* Sc3RuC4 on CdS(000-1): ML-r2SCAN meta-GGA interface energy per unit area -1.68 J/m2
* Cu3TaSe4(110) [P-43m] contacted by Cu3Ge(100) [Pmmn]: ML-r2SCAN+rVV10 with HSE06 band edges (remark: this method failed a lab check) n-SBH 1.27 eV